Surrogate-model predictions

- hexagonal FeSn(20-21)/orthorhombic SrSn(010): ML-predicted r2SCAN+rVV10 interface separation energy 1.09 J/m^2
- rhombohedral InSe(0001)/cubic Li2Te(111): ML-predicted r2SCAN+rVV10 interface separation energy 0.24 J/m^2